Task: estimate the ML-HSE06 result for La<sub>4</sub>N<sub>2</sub>OTe<sub>2</sub> in C2/m, No. 12.
Answer: ε<sub>∞</sub> 7.0

Q: What does ML-HSE06 give for Ca<sub>2</sub>HfPtS<sub>6</sub> in P3<sub>1</sub>, No. 144?
A: The ε<sub>∞</sub> is 7.3.

Q: What does ML-HSE06, on the structure from r²SCAN+U give for Fe<sub>3</sub>Na<sub>5</sub>O<sub>10</sub>Sm<sub>2</sub> in P1, No. 1?
A: The ε<sub>∞</sub> is 3.7.

Task: estimate the ML-r²SCAN and r²SCAN+rVV10 result for F<sub>3</sub>PS in P2<sub>1</sub>/c, No. 14.
Answer: ε<sub>∞</sub> 2.4